Surrogate-model predictions

estimated r2SCAN+rVV10 run on R-3m Ti₈C₅(01-12)/I-42d MgSiAs₂(101) junction (remark: this method failed a lab check: work of separation) finished: work of separation W_sep = 1.9 J/m^2
estimated r2SCAN+rVV10 run on I-4 Ni₃P(110)/Pm-3m Mg₃NF₃(100) junction (remark: this method failed a lab check: work of separation) finished: work of separation W_sep = 1.4 J/m^2
estimated r2SCAN+rVV10 run on Fm-3m Pd(111)/Cccm SrGa₂Te₄(010) junction (remark: this method failed a lab check: work of separation) finished: work of separation W_sep = 1.1 J/m^2
estimated r2SCAN+rVV10 run on Im-3m Mo(110) on I4/m Ti4O5(001) finished: work of separation W_sep = 2.9 J/m^2
estimated r2SCAN+rVV10 run on Fm-3m HfO₂(111)/P4₂/mnm MgH₂(100) junction finished: work of separation W_sep = 0.9 J/m^2
estimated r2SCAN+rVV10 run on Fm-3m PrH₂(110)/P6₃/mmc Ti₂AlC(0001) junction finished: work of separation W_sep = 2.3 J/m^2
estimated r2SCAN+rVV10 run on P6₃/mmc PtSn(10-10)/I4/mcm Cr₅B₃(001) junction finished: work of separation W_sep = 3.2 J/m^2
estimated r2SCAN+rVV10 run on C2/m Ni₃Sn₄(001)/Fm-3m Yb(110) junction finished: work of separation W_sep = 2 J/m^2
estimated r2SCAN+rVV10 run on Ca(001) on B2O3(01−11) (trigonal boria structure) (remark: this method failed a lab check: a work of adhesion's change between two substrates) finished: work of separation W_sep = 0.8 J/m^2
estimated r2SCAN+rVV10 run on P4/mmm Sr₂Nb₅O₉(001)/Fm-3m KH(100) junction (remark: this method failed a lab check: work of separation) finished: work of separation W_sep = 1.8 J/m^2
estimated r2SCAN+rVV10 run on Pm-3m NiAl(110)/Fd-3m ZnGa₂O₄(110) junction (remark: this method failed a lab check: work of separation) finished: work of separation W_sep = 1.7 J/m^2
estimated r2SCAN+rVV10 run on Pm-3m ZrRu(100)/P6₃/mmc Tc(10-10) junction finished: work of separation W_sep = 4.6 J/m^2
estimated r2SCAN+rVV10 run on P4/mmm Ba₂Nb₅O₉(001)/Fm-3m NaCl(100) junction (remark: this method failed a lab check: work of separation) finished: work of separation W_sep = 0.5 J/m^2
estimated r2SCAN+rVV10 run on Im-3m Li(110)/Fm-3m Rh(100) junction finished: work of separation W_sep = 3.4 J/m^2
estimated r2SCAN+rVV10 run on P-3m1 Ti₂O(01-11)/Fm-3m Ir₂P(110) junction finished: work of separation W_sep = 4.2 J/m^2
estimated r2SCAN+rVV10 run on R-3m SnSb₂Te₄(0001)/R-3 ZnTiO₃(0001) junction finished: work of separation W_sep = 0.4 J/m^2